Estimates, from a fitted model

For each compound: ML-estimated highest phonon frequency [cm⁻¹]; ML-estimated thermal conductivity [W/(m K)]; ML-estimated atomic volume [Å^3]
Nb2CoC10Cl2O10: 1988 3.6 18.25
Rb2LiY0.99Cr0.01Cl6: 300 0.9 27.6
rubidium silver bismuth chloride: 276 0.43 30.5
Cs2TeS4: 432 0.60 33.4
Nb2Pb2Se2S2O15: 1156 1.3 14.43
Ge10Pt11: 247 17 16.08
Li2Ca(WO4)2 (P-1): 916 1.9 12.09
NaTeNO: 1254 2.0 19.82